Machine-learning estimates, not calculations

ML-r²SCAN+rVV10 run on P63/mmc RhTe(10-10) on P63/m Nb3S4(10-10) finished: ideal work of separation = 1.2 J m⁻²
ML-r²SCAN+rVV10 run on SnF4 (001)/PdSe2 (001) junction finished: ideal work of separation = 0.3 J m⁻²
ML-r²SCAN+rVV10 run on Ru(0001) on Sn-ended Ti2SnC(0001) (211 MAX structure) (remark: this method has passed no lab check, and failed one on pairs that react) finished: ideal work of separation = 3.9 J m⁻²
ML-r²SCAN+rVV10 run on SrGa4 (101)/LaP (100) junction (remark: this method failed a lab check: work of separation) finished: ideal work of separation = 1.3 J m⁻²
ML-r²SCAN+rVV10 run on Cu3Au (111)/Ta5N6 (0001) junction finished: ideal work of separation = 2.7 J m⁻²
ML-r²SCAN+rVV10 run on Ba2Nb5O9 (001)/Tm2O2S (01-11) junction (remark: this method failed a lab check: work of separation) finished: ideal work of separation = 1.3 J m⁻²
ML-r²SCAN+rVV10 run on Pm-3m LaSn3(110) on Fm-3m BaSe(100) (remark: this method failed a lab check: work of separation) finished: ideal work of separation = 0.7 J m⁻²
ML-r²SCAN+rVV10 run on P63mc Ru7B3(0001) on P63/mmc LaSeF(0001) (remark: this method failed a lab check: work of separation) finished: ideal work of separation = 1.3 J m⁻²
ML-r²SCAN+rVV10 run on Al (100)/Li (110) junction finished: ideal work of separation = 1.8 J m⁻²
ML-r²SCAN+rVV10 run on Pd2B (110)/cubic PbTiO3 (110) junction (remark: this method failed a lab check: work of separation) finished: ideal work of separation = 1.1 J m⁻²
ML-r²SCAN+rVV10 run on I4/mmm Sr2TiO4(001) on R-3m NaRhO2(10-14) finished: ideal work of separation = 1 J m⁻²
ML-r²SCAN+rVV10 run on Cd (0001) bonded to antifluorite-structured Na2O (111) (remark: this method failed a lab check: a work of adhesion's change between two substrates) finished: ideal work of separation = 0.5 J m⁻²
ML-r²SCAN+rVV10 run on Li (110) bonded to ilmenite-structured ZnTiO3 (10−14) (remark: this method failed a lab check: a work of adhesion's change between two substrates) finished: ideal work of separation = 1.9 J m⁻²
ML-r²SCAN+rVV10 run on Ni2In3 (10-10)/ZrH2 (101) junction finished: ideal work of separation = 2 J m⁻²
ML-r²SCAN+rVV10 run on Lu2Ti2O7 (100)/monoclinic HfZrO4 (001) [ferroelectric hafnia (100)] junction finished: ideal work of separation = 2.1 J m⁻²
ML-r²SCAN+rVV10 run on Mg (0001)/LiO (0001) junction (remark: this method failed a lab check: work of separation) finished: ideal work of separation = 9.6 J m⁻²